Surrogate-model predictions for materials that may not exist

Calculations on B26H10N4Ga4 (P-1, #2) with ML-r²SCAN+rVV10 shifted to the HSE06 gap yield a predicted onset above band gap of 0.210 eV.

Calculations on ZnMnTeO6 (P42nm) with ML-r²SCAN+U shifted to the HSE06 gap yield a predicted onset above band gap of 0.409 eV.

With ML-r²SCAN shifted to the HSE06 gap with spin–orbit coupling, we obtain for pyrochlore Tm2Ge2O7 (remark: 4f levels left out) a predicted onset above band gap of 0.436 eV.

With ML-r²SCAN+rVV10 shifted to the HSE06 gap, we obtain for HgI2 (P3m1, #156) a predicted onset above band gap of 0.179 eV.